Approximate values from a learned model:

CaSi<sub>4</sub> (space group P2<sub>1</sub>/c) by ML-r2SCAN+rVV10 => incompressibility 72 GPa
FeTi<sub>6</sub>VO<sub>16</sub> (space group P2) by ML-r2SCAN+U, with HSE06's ε∞ => ε(0) 82
amorphous Al35Zr27La20Ti18 oxide by ML-r2SCAN+rVV10 (remark: a learned potential made the glass) => gravimetric density 4.7 g/cm3
Sb(0001)/MoO<sub>3</sub>(100) (molybdite type) by ML-r2SCAN+rVV10 (remark: this method failed a lab check) => separation work 0.4 J/m2
Sb(0001)/MgTiO<sub>3</sub>(0001) (ilmenite type) by ML-r2SCAN+rVV10 (remark: this method failed a lab check) => separation work 0.4 J/m2
Mn<sub>2</sub>Ti<sub>3</sub>S<sub>8</sub> (space group C2/m) by ML-rev-vdW-DF2 => estimated energy band gap 0.0 eV
Y<sub>2</sub>Pt<sub>4</sub>Ga<sub>3</sub>Ge (space group P-4m2) by ML-r²SCAN => estimated energy band gap 0.0 eV
two-layer Ca<sub>2</sub>CuO<sub>2</sub>Br<sub>2</sub> slab by ML-r2SCAN+rVV10 (remark: this method failed a lab check) => work of adhesion (W<sub>ad</sub>) 0.27 J/m2
amorphous Ir68B32 oxide by ML-r²SCAN (remark: a learned potential made the glass) => static k value 11
amorphous As28Ge32Se40 by ML-r2SCAN+rVV10 (remark: a learned potential made the glass) => gravimetric density 4.6 g/cm3
Ni<sub>4</sub>RhPt<sub>7</sub> (space group P-1) by ML-r²SCAN => E<sub>f</sub> -0.1 eV/atom
Li<sub>2</sub>MgAl<sub>4</sub>Te<sub>8</sub> (space group P3), V<sub>Al</sub> center, in the growth that favours it most by ML-r2SCAN+rVV10 with HSE06 band edges (remark: further charges may be stable) => formation energy with the Fermi level at midgap 1.4 eV